Estimates for ideal, clean interfaces

Task: estimate the ML-r²SCAN+rVV10 result for F-43m GaP(111)B/P6_3mc CdBr2(0001) [4H polytype].
Answer: W_sep 0.2 J/m²